These calculated values have been blurred a little, so none is exact.

Method: approximate r2SCAN (Ansatz, relaxing); property: grain boundary segregation energy per defect; structure: a Σ27(115) grain boundary in Cu, second form, with C in hole 1 and S for its roomy atom and its tight atom taken out; value: about -0.24 eV.
The predicted upper bound to the energy barrier for migration in three dimensions for the Cr–vacancy pair moving on the Ni sublattice in orthorhombic nickel monosilicide (Pnma), using approximate r²SCAN, is 2.4 eV.
The approximate r2SCAN+rVV10 value of the work per unit area to rigidly separate the interface for the In (001)/single-layer WSSe (Se side down) junction is 0.66 J/m2.
The change in n-type Schottky barrier height for sample 2 of the junction between amorphous Ti0.50Ge0.50 and the underlying Ge with one B atom in an interstice of the film (site 1, coordination shell of 3 Ti and 5 Ge), according to approximate HSE06 + spin-orbit coupling, is about 0.05 eV.
Note that the approximate HSE06 segregation energy from bulk In0.5Al0.5As for interstitial Cu at the In0.5Al0.5As/InP(001) interface (impurity sheet density 1.43×10¹⁴ cm⁻²) is about 0.1 eV.
For Cr interstitial migration in rock-salt magnesium oxide (Fm-3m, 3+ charge state, unpaired electrons: 3) (remark: 1 of the search's elastic bands or relaxations gave no result, which could hide a lower path; In r2SCAN a form with the displaced host atom further from the guest, or the host further rearranged, lies up to 0.8 eV below the lowest compact form), we find the approximate HSE06 migration barrier in all three dimensions to be 1.72 eV.
For a system consisting of a N self-interstitial (N_i) in wurtzite aluminum nitride (P63mc), the approximate PBE0 (-/3-) CTL above the VBM is 5.36 eV.
According to approximate r²SCAN, the Em along [0 0 1] for Mn interstitial migration in zircon-type ZrSiO4 (I41/amd, 3+ charge state, unpaired electrons: 4) equals 0.68 eV.
Within the approximate r2SCAN+rVV10 with HSE06 band edges approximation, the p-type Schottky barrier height for the cubic Mo3Ge (100)/anti-Ruddlesden-Popper Ca4P2O (001) interface (remark: this method failed a lab check: a barrier's change between two metals on one substrate) takes the value about 1.78 eV.
For reference, the approximate r2SCAN+rVV10 with HSE06 band edges valence-band offset (CdI2 minus CF) for a CF/CdI2 heterobilayer (remark: this method failed a lab check: barrier for holes) is about 2.53 eV.
For a system consisting of the Ag (100)/single-layer SnSe junction, the approximate r2SCAN+rVV10 work per unit area to rigidly separate the interface is 0.3 J/m2.
Method: approximate r2SCAN+rVV10 with HSE06 band edges; property: n-type Schottky barrier height; structure: the hexagonal LaZn5 (10-10)/chalcopyrite CuAlTe2 (001) interface (remark: this method failed a lab check: a barrier's change between two metals on one substrate); value: about 1.7 eV.
Method: approximate HSE06; property: migration energy in the (0 0 1) plane; structure: the Mg–vacancy pair moving on the Y sublattice in rhombohedral yttrium oxyfluoride (R-3m, 4- charge state) (remark: 1 of the search's elastic bands or relaxations gave no result, which could hide a lower path; The guest and the vacancy have formal charges of one sign, so they may repel, and be kept together only by the definition); value: about 3.2 eV.
[approximate HSE06] The complex binding energy for neutral defects (energy released on pairing) for the Zn–Se complex (ZnGa–SeAs) in ZB gallium arsenide is 1.94 eV.
We report the approximate r2SCAN with HSE06 band edges n-type Schottky barrier height for a Pb/InAs (110) stack (remark: this method failed a lab check: a barrier's change between two contacts on one III–V crystal; this method failed a lab check: a barrier's change between two nitrides or other such compounds on Si or Ge) as about 0.1 eV.
[approximate r²SCAN] The Eb (solute–vacancy, positive = attractive) for Mo migration by the vacancy mechanism in Ta (Im-3m, bcc, on Ta's site, paired with a vacancy of Ta) is about 0.13 eV.
